Machine-learning estimates, not calculations

formula; functional; remark; interface separation energy [J m⁻²]
α-Ti2Se(100) on a bcc Na(110) substrate; ML-estimated r²SCAN+rVV10; -; 1.1
cubic LaPb3(100) on a C15 MgCu2(100) substrate; ML-estimated r²SCAN+rVV10; -; 2
Fd-3m Ca2Ta2O7(100) on Pna21 MgSiN2(010); ML-estimated r²SCAN+rVV10; -; 1.5
P-3m1 Ta2C(01-11) on Cmmm Ta5B6(111); ML-estimated r²SCAN+rVV10; -; 4
fcc Pt(111) on an orthorhombic CrB(010) substrate; ML-estimated r²SCAN+rVV10; -; 4.9
TiSi2(010) (Cmcm) on a tetragonal ZnSnP2(100) substrate; ML-estimated r²SCAN+rVV10; this method failed a lab check: work of separation; 1.6
P42/mnm GeO2(100) on P63/mmc CuScO2(10-10); ML-estimated r²SCAN+rVV10; -; 0.5
Fm-3m Co(100) on Fm-3m PbSe(110); ML-estimated r²SCAN+rVV10; this method failed a lab check: work of separation; 1.8
hexagonal ScB2(0001) on an orthorhombic Cu3Sn(001) substrate; ML-estimated r²SCAN+rVV10; -; 3
TiO2(110) (P42/mnm) on an α-SrUO4(01-12) substrate; ML-estimated r²SCAN+rVV10; -; 1.2
tetragonal LuVO4(100) on a trigonal CaMg2N2(0001) substrate; ML-estimated r²SCAN+rVV10; -; 0.9
perovskite GdScO3(110) on a cubic ZnS(110) substrate; ML-estimated r²SCAN+rVV10; -; 0.7
hexagonal Cd(0001) on an orthorhombic Ir2Si(001) substrate; ML-estimated r²SCAN+rVV10; -; 2.3
orthorhombic BaZnOS(010) on a tetragonal BaTiO3(210) substrate; ML-estimated r²SCAN+rVV10; -; 0.8
tetragonal Y2BiO2(001) on a tetragonal BaTiO3(110) substrate; ML-estimated r²SCAN+rVV10; this method failed a lab check: work of separation; 1.8
R-3 MnTiO3(10-14) on Cc Cu2SiS3(010); ML-estimated r²SCAN+rVV10; -; 1.1